Estimates for ideal, clean interfaces

We ran surrogate r²SCAN+rVV10 on ScSi (111) (Cmcm) on a Ti4O5 (100) (I4/m) substrate and found that its separation work is 2.15 J m-2.